Estimates for ideal, clean interfaces

With estimated r²SCAN+rVV10, we obtain for cubic PbS(100) deposited on orthorhombic BaZnOS(010) a work of separation (WoS) of 0.43 J m⁻².
With estimated r²SCAN+rVV10, we obtain for cubic TbTe(100) deposited on cubic TbHg(111) a work of separation (WoS) of 1.33 J m⁻².
Calculations on NiAl(110) bonded to zinc blende-structured BN(110) with estimated r²SCAN+rVV10 (remark: this method failed its lab check) yield an interfacial cleavage energy of 1.4 J m⁻².
With estimated r²SCAN+rVV10, we obtain for orthorhombic TiSi(001) deposited on tetragonal AgGaTe$_2$(103) (remark: this method failed a lab check: work of separation) a work of separation (WoS) of 1.3 J m⁻².
Calculations on Pa-3 PdAs2(100) on Fm-3m MgS(100) with estimated r²SCAN+rVV10 (remark: this method failed a lab check: work of separation) yield a work of separation (WoS) of 0.42 J m⁻².
With estimated r²SCAN+rVV10, we obtain for hexagonal WC(10-10) deposited on cubic PrCd(111) a work of separation (WoS) of 3.1 J m⁻².
Calculations on cubic Nb$_3$Al$_2$C(110) deposited on cubic MgTe$_2$(110) with estimated r²SCAN+rVV10 (remark: this method failed a lab check: work of separation) yield a work of separation (WoS) of 2.56 J m⁻².
Calculations on Ta(110) bonded to PbF$_2$(111) with estimated r²SCAN+rVV10 (remark: this method failed a lab check: a work of adhesion's change between two substrates) yield an interfacial cleavage energy of 1.79 J m⁻².
Calculations on tetragonal Zr$_3$Te(110) deposited on tetragonal ScVO$_4$(101) with estimated r²SCAN+rVV10 (remark: this method failed a lab check: work of separation) yield a work of separation (WoS) of 2.88 J m⁻².
With estimated r²SCAN+rVV10, we obtain for Fd-3m Si(100) on I4/mmm Sm2O2Te(102) a work of separation (WoS) of 1.56 J m⁻².
With estimated r²SCAN+rVV10, we obtain for P41212 Ti5Si4(001) on P4/mmm Sr2Nb5O9(001) a work of separation (WoS) of 1.97 J m⁻².
With estimated r²SCAN+rVV10, we obtain for cubic TbHg(110) deposited on cubic PtSn$_2$(110) a work of separation (WoS) of 1.93 J m⁻².
Calculations on Pm-3m LaPd3(111) on I4/mmm Ba2ZnN2(001) with estimated r²SCAN+rVV10 (remark: this method failed a lab check: work of separation) yield a work of separation (WoS) of 1.14 J m⁻².
Calculations on cubic VRh$_3$(100) deposited on tetragonal TaP(103) with estimated r²SCAN+rVV10 yield a work of separation (WoS) of 4.32 J m⁻².
Calculations on Fm-3m K2O(111) on F-43m BeTe(111)B with estimated r²SCAN+rVV10 yield a work of separation (WoS) of 1.29 J m⁻².
With estimated r²SCAN+rVV10, we obtain for orthorhombic TaB(010) deposited on hexagonal CrSi$_2$(10-10) (remark: this method failed a lab check: work of separation) a work of separation (WoS) of 5.05 J m⁻².